Machine-learning estimates, not calculations

[ML-predicted r2SCAN] In2O3 (space group Ia-3), hydrogen migration by the interstitial mechanism, bixbyite, charge -1: migration barrier = 1.45 eV
[ML-predicted r2SCAN] Si (space group Fd-3m), 0 state of Pd_Si + V_Si complex, diamond-cubic: hopping barrier for long-range diffusion = 1.11 eV
[surrogate r2SCAN] HfO2, +1 state of B in interstitial configuration, monoclinic: migration enthalpy = 1.28 eV
[ML-estimated r2SCAN] Y2O3 (space group Ia-3), Mn atom at an interstitial site, q = +4, bixbyite: diffusion barrier = 1.72 eV
[ML-estimated r2SCAN] Ga2O3 (space group C2/m), mobile interstitial W in the +2 charge state, β-phase: rate-limiting migration barrier = 1.39 eV
[ML-estimated r2SCAN] Cu2O (space group Pn-3m), Sn migration by the interstitial mechanism, cuprite, charge +2: migration barrier = 0.72 eV
[ML-estimated HSE06] ZnSe (space group F-43m), Be_i, q = +2, zinc-blende: diffusion barrier = 0.75 eV
[ML-estimated r2SCAN] Si2N2O, Fe interstitial with charge +3, orthorhombic: long-range migration barrier = 0.65 eV
[ML-HSE06] ZnS, substitutional Nb on the Zn sublattice diffusing with a Zn vacancy carrying total charge -1, zinc-blende: rate-limiting migration barrier = 1.7 eV
[estimated r2SCAN] BN (space group F-43m), interstitial I atoms with charge +1, zinc-blende: rate-limiting migration barrier = 2.94 eV
[estimated r2SCAN] GaP (space group F-43m), interstitial rhenium diffusion, zinc-blende, charge +2: migration energy = 1.25 eV
[estimated r2SCAN] Pt, Pd substituting Pt and migrating via a Pt vacancy, fcc: diffusion barrier = 1.45 eV